Estimates, from a fitted model

For each compound: ML-estimated mean atomic volume [Å³]; ML-estimated formation enthalpy [eV per atom]
rubidium chromium silver fluoride (RbCrAgF6) 15.69 -2.5
HC8BrN2O3F6 12.82 -0.70
cadmium cobalt fluoride (CdCo2F8) 12.87 -2.2
strontium tantalum bromide (SrTaBr7) 32.5 -1.5
Rb3V2S11 26.3 -0.9
Cd3NiI2Br6 29.8 -0.8
potassium lithium fluoride (K0.06Li0.94F) 8.96 -3.2
Al5Si6Pt3 15.74 -0.53
Eu4Te6Cl6O13 18.00 -2.0
W2H8Co3C6O10 12.03 -0.8
Ga2Sn2Cl7 29.3 -1.2
KNaNiPIO4 17.43 -2.0
BVO4 11.98 -2.4
lithium aluminum nickel oxide (Li3Al2NiO) 12.11 -1.0
Ba2CsNi3O6 17.31 -1.9
Rb2Fe4O7 14.55 -1.8
calcium osmium oxide (CaOsO3) 11.48 -2.0
Mg2P2Zr7CS5O8 15.24 -2.6
Ba0.8Sr0.2Ti0.32Zr0.68O3 13.94 -3.6
Rb2P2PbO7 16.38 -2.3
rubidium magnesium chloride (Rb2MgCl4) 28.7 -2.3
Tb3Ga2Fe3Si 18.43 -0.53
K6Na2MnH24Mo6O36 12.28 -1.6
Sr2F6Ru 14.82 -3.3
NdMn3Se4 22.3 -1.2
erbium manganese cobalt hydride (ErMn3Co6H8) 8.52 -0.20
strontium chromium chloride (SrCrCl6) 24.5 -1.7
strontium manganese sulfide (SrMnS2) 23.4 -1.7
cobalt tantalum oxide (CoTaO4) 10.87 -2.3
ZrO3 11.56 -2.9
CsGaI4O12 16.60 -0.77
MnPH7F3BrO5 11.29 -1.6